W (110) deposited on SrSnO3 (001) (orthorhombic perovskite structure) was studied in ML-r2SCAN+rVV10 with HSE06 band edges, where its electron barrier equals -0.13 eV.
Within ML-r2SCAN+rVV10 with HSE06 band edges, Pb (111) deposited on Sb2O3 (100) (valentinite structure) is found to have an electron barrier of 1.09 eV.
Within ML-r2SCAN+rVV10 with HSE06 band edges, Ca(111) on Al2O3(11−20) (corundum structure) is found to have an electron barrier of 2.46 eV.
Within ML-r2SCAN+rVV10 with HSE06 band edges, Ir (001) deposited on SrSnO3 (001) (orthorhombic perovskite structure) is found to have an electron barrier of 0.68 eV.
CoAl (110) deposited on BaF2 (111) (fluorite structure) was studied in ML-r2SCAN+rVV10 with HSE06 band edges, where its electron barrier equals 3.04 eV.
Within ML-r2SCAN+rVV10 with HSE06 band edges, Mo (110) deposited on ScPO4 (100) (zircon structure) is found to have an electron barrier of 1.97 eV.
Zr (0001) deposited on La-terminated La2SiO5 (010) (X1 oxyorthosilicate structure) was studied in ML-r2SCAN+rVV10 with HSE06 band edges, where its electron barrier equals 1.55 eV.
Ni (111) deposited on Li2CO3 (001) (zabuyelite structure) was studied in ML-r2SCAN+rVV10 with HSE06 band edges, where its electron barrier equals 4.10 eV.
Within ML-r2SCAN+rVV10 with HSE06 band edges, Fe (110) deposited on HfO2 (001) (tetragonal zirconia structure) is found to have an electron barrier of 1.85 eV.
Ga (010) deposited on CdF2 (111) (fluorite structure) was studied in ML-r2SCAN+rVV10 with HSE06 band edges, where its electron barrier equals 0.26 eV.
Within ML-r2SCAN+rVV10 with HSE06 band edges, CuZn (110) deposited on WO3 (−101) (monoclinic tungsten trioxide structure) is found to have an electron barrier of 0.02 eV.
Pd (111) deposited on InTaO4 (010) (wolframite structure) was studied in ML-r2SCAN+rVV10 with HSE06 band edges, where its electron barrier equals 2.38 eV.
CuPd (110) deposited on MgWO4 (010) (wolframite structure) was studied in ML-r2SCAN+rVV10 with HSE06 band edges, where its electron barrier equals 1.14 eV.
Mo (110) deposited on Si3N4 (10−10) (α-silicon nitride structure) was studied in ML-r2SCAN+rVV10 with HSE06 band edges, where its electron barrier equals 3.63 eV.
In (101) deposited on LaScO3 (100) (orthorhombic perovskite structure) was studied in ML-r2SCAN+rVV10 with HSE06 band edges, where its electron barrier equals 2.09 eV.
In (101) deposited on TeO2 (101) (paratellurite structure) was studied in ML-r2SCAN+rVV10 with HSE06 band edges, where its electron barrier equals 1.38 eV.
Within ML-r2SCAN+rVV10 with HSE06 band edges, K(110) on YTaO4(010) (M′-fergusonite structure) is found to have an electron barrier of 0.42 eV.
Within ML-r2SCAN+rVV10 with HSE06 band edges, Cu3Au (111) deposited on BaO (001) (rock salt structure) is found to have an electron barrier of 1.80 eV.
Within ML-r2SCAN+rVV10 with HSE06 band edges, Na (110) deposited on AlF3 (10−10) (rhombohedral trifluoride structure) is found to have an electron barrier of 1.83 eV.
CuPd (110) deposited on SiC (110) (zinc blende structure) was studied in ML-r2SCAN+rVV10 with HSE06 band edges, where its electron barrier equals 0.79 eV.
Within ML-r2SCAN+rVV10 with HSE06 band edges, Pt3Sn(111) on YTaO4(010) (M′-fergusonite structure) is found to have an electron barrier of 1.62 eV.
Pt (111) deposited on WO3 (−101) (monoclinic tungsten trioxide structure) was studied in ML-r2SCAN+rVV10 with HSE06 band edges, where its electron barrier equals 0.15 eV.
Within ML-r2SCAN+rVV10 with HSE06 band edges, Ni (001) deposited on CaTiO3 (100) (orthorhombic perovskite structure) is found to have an electron barrier of 0.25 eV.
TiN (001) deposited on MgCO3 (10−14) (calcite structure) was studied in ML-r2SCAN+rVV10 with HSE06 band edges, where its electron barrier equals 1.39 eV.